Values estimated by a neural network for materials that may not exist (not calculations)

Compound	Space group	Theory	Estimated band gap [eV]
SSi2Te	R-3m, No. 166	ML-DFT-HSE06	0.00
FrBCl2	R-3m	ML-DFT-HSE06	4.61